Cr6La6NiO24Ru3 (R-3) was studied in ML-PBEsol+U, where its static dielectric constant κ equals 27.5.
Within ML-r2SCAN+rVV10, La4N4OY (I4/m) is found to have a ΔEf of -2.01 eV/atom.
Within ML-PBEsol, the MnNb4Ru3 (211) surface (P4/mmm) is found to have a surface energy σ of 2.61 J m⁻².
an amorphous SiO2–HfO2 dielectric stack incorporating a layer of Ga–Zr–O with cation fractions of 75% Ga and 25% Zr was studied in ML-r2SCAN (remark: a learned potential made the glass; this method failed a lab check; the HfO2 is largely crystalline), where its change in threshold voltage equals 0.078 V.
A neutral missing Sr atom in BaSr2 (P63/mmc) (μ_Sr at the Sr-rich limit) was studied in ML-r2SCAN+rVV10, where its formation energy E_f equals 1.00 eV.
Within ML-r2SCAN, amorphous SiO2/HfO2 with an oxide layer of 75% Ho and 25% Mg (remark: a learned potential made the glass; this method failed a lab check; the HfO2 is largely crystalline) is found to have a change in threshold voltage of -0.348 V.
As2Ca3Hg2Se2 (P1) was studied in ML-r2SCAN, where its clamped-ion permittivity ε∞ computed with the r2SCAN functional equals 9.0.
the PPd4Si (010) surface (Pnma) was studied in ML-r2SCAN, where its surface energy σ equals 1.23 J m⁻².